These calculated values have been blurred a little, so none is exact

formula  case  method  result
Hf0.5Zr0.5O2 in hafnia's polar orthorhombic form, with Hf and Zr in alternate (001) planes  vacant O site next to substitutional Y on the Zr site  approximate HSE06  E(-1/-3) − E_VBM 5 eV
monoclinic HfO2  Ta_Hf substitutional defect and the N_O substitutional defect on neighbouring sites  approximate HSE06  position of the 0/-1 level above the VBM 4.38 eV